formula; symmetry; case; functional; remark; result
monoclinic Be2Sr4GeSi3O14; Cm, #8; -; ML-r²SCAN; -; formation energy -3.06 eV/atom
GaCuSi2; Fd-3m; (110) surface; ML-r²SCAN; -; surface formation energy 0.78 J/m^2
OsIrZnP7; P1; -; ML-r²SCAN; -; ε∞ (r2SCAN) 15.1
monoclinic NbBe2N3; C2/c, #15; (110)-oriented surface, from the bulk band edges; ML-HSE06; -; ionization potential 6.06 eV
Hg0.5Cd0.5Se0.6875Te0.3125/InAlAs (In fraction 0.375) heterostructure, strained to InAs0.9375Sb0.0625 (110); -; -; ML-HSE06 with spin–orbit coupling; this method failed a lab check; VBO (Hg0.5Cd0.5Se0.6875Te0.3125 − In0.375Al0.625As) 0.03 eV
orthorhombic InICl2; Pnma, #62; (010)-oriented surface; ML-r2SCAN+rVV10; -; ionization potential 7.34 eV
cubic ordered Mg0.75Zn0.25Se; P-43m, #215; -; ML-optB86b-vdW; -; formation energy -1.14 eV/atom
TaNi3 on ZnS(110); -; -; ML-r²SCAN; -; areal energy density of the interface 1.34 J/m^2